Estimated by a model fitted to DFT

[ML-r2SCAN+rVV10] Fm-3m LaS(100) on Pm-3m TbHg(110): work of separation per unit area = 1.4 J m-2
[ML-r2SCAN+rVV10] cubic nickel monoaluminide (110) on trigonal magnesium iodide (0001) (remark: this method failed a lab check: work of separation): work of separation per unit area = 0.2 J m-2
[ML-r2SCAN+rVV10] P21/c Pt5Se4(001) on F-43m InSb(100) (remark: this method failed a lab check: work of separation): work of separation per unit area = 1 J m-2
[ML-r2SCAN+rVV10] I41/amd ScPO4(110) on P212121 BaSiO3(001): work of separation per unit area = 0.7 J m-2
[ML-r2SCAN+rVV10] tetragonal Ta2Se(001) on orthorhombic Cu3Sn(001): work of separation per unit area = 0.6 J m-2
[ML-r2SCAN+rVV10] tungsten(110) deposited on lithium metasilicate (100) (lithium metasilicate type) (remark: this method failed a lab check: a work of adhesion's change between two substrates): interface separation energy = 0.8 J m-2
[ML-r2SCAN+rVV10] indium(101) deposited on dinickel silicide (101) (Co2Si type) (remark: this method has passed no lab check, and failed one on pairs that react): interface separation energy = 2.1 J m-2
[ML-r2SCAN+rVV10] hexagonal Zr3Al3C5(0001) on rhombohedral bismuth(0001): work of separation per unit area = 1 J m-2
[ML-r2SCAN+rVV10] cubic sodium chloride (110) on orthorhombic gold(III) oxide (110): work of separation per unit area = 1.2 J m-2